# Properties predicted by machine learning for real and hypothetical materials

Task: estimate the ML-r²SCAN result for Ga10Co2Ir3Rh (P4/mmm).
Answer: formation energy -0.4 eV per atom

Task: estimate the ML-r²SCAN result for IrLiRb3O4 (P2/c).
Answer: formation energy -1.5 eV per atom

Task: estimate the ML-r²SCAN result for MgVSi3 (I4mm).
Answer: formation energy -0.1 eV per atom

Q: What does ML-r2SCAN+rVV10 give for SnBe4SrO7 (P6_3mc)?
A: The formation energy is -2.9 eV per atom.

Task: estimate the ML-r2SCAN+rVV10 result for Mo2NbSe2S4 (R3m).
Answer: formation energy -1.0 eV per atom

Task: estimate the ML-r²SCAN result for Lu2Ni4ZnAl3 (P-4m2).
Answer: formation energy -0.5 eV per atom

Task: estimate the ML-r²SCAN result for Ni9Co8ZnAl18 (C2/m).
Answer: formation energy -0.6 eV per atom

Q: What does ML-r²SCAN give for Mo2CrGe2C (P4/mmm)?
A: The formation energy is 0.0 eV per atom.